Surrogate-model predictions

[ML-predicted r2SCAN+rVV10] HfC(110) (rock salt structure) covered by Pt3Sn(111) (remark: this method has passed no lab check, and failed one on pairs that react): work of separation = 4.09 J/m²
[ML-predicted r2SCAN+rVV10] orthorhombic Ba2ZnBi2(010)/monoclinic ZnWO4(110) interface: work of separation = 1.09 J/m²
[ML-predicted r2SCAN+rVV10] rhombohedral Ti2O3(0001)/cubic LaNi2(111) interface: work of separation = 3.01 J/m²
[ML-predicted r2SCAN+rVV10] IrO2(101) (rutile structure) covered by Ni(001) (remark: this method has passed no lab check, and failed one on pairs that react): work of separation = 3.47 J/m²
[ML-predicted r2SCAN+rVV10] cubic CrN(100)/cubic VFeSb(100) interface: work of separation = 1.88 J/m²
[ML-predicted r2SCAN+rVV10] orthorhombic Pt2Ge3(100)/hexagonal MnBi(10-10) interface: work of separation = 1.89 J/m²
[ML-predicted r2SCAN+rVV10] orthorhombic Ga(100)/cubic BaF2(110) interface (remark: this method failed a lab check: work of separation): work of separation = 0.38 J/m²
[ML-predicted r2SCAN+rVV10] P6/mmm Li3N(10-10) on Fd-3m C(110): work of separation = 0.98 J/m²